Machine-learning estimates, not calculations

At the ML-HSE06 level, the Ge_Si-O_i pair in 3C-SiC shows a Fermi-level-dependent binding energy at the conduction band's bottom of -0.14 eV. At the ML-estimated HSE06 level, a complex of substitutional beryllium on the silicon sublattice and a V_Si vacancy in α-quartz SiO2 (P3221) shows a binding energy of the complex formed via Be_Si(+1) + v_Si(0) → Be_Si–v_Si(+1) of 2.57 eV. According to surrogate HSE06, a Mn_i interstitial beside an Al_Si substitution in silicon has a binding energy of the complex formed via Al_Si(-1) + Mn_i(+2) → Al_Si–Mn_i(+1) of 1.2 eV. At the surrogate HSE06 level, Ag occupying one In site with Fe on the In sublattice as its nearest neighbour in c-In2O3 shows a binding energy (positive if they attract) (Ag_In(+1) + Fe_In(0) → Ag_In–Fe_In(+1)) of 0.44 eV. At the ML-HSE06 level, interstitial Cu beside a vacancy on the Hf site in monoclinic HfO2 shows a complex binding energy for total charge -1 of 4.41 eV. According to surrogate HSE06, Si on the Al sublattice paired with one P atom in place of a host O atom at nearest-neighbour distance in α-Al2O3 has a complex binding energy with E_F at the valence band's top of -1.24 eV. At the estimated HSE06 level, a single F interstitial in the first coordination shell of a single Ga interstitial in β-Ga2O3 shows an energy lowering upon pairing, F_i(-1) + Ga_i(+1) → F_i–Ga_i(0) of 0.88 eV. At the ML-HSE06 level, the first-neighbour pair formed by a single Cd atom replacing Zr and the Si_Zr substitutional defect in monoclinic ZrO2 shows a binding energy for Cd_Zr(0) + Si_Zr(0) → Cd_Zr–Si_Zr(0) of 0.96 eV.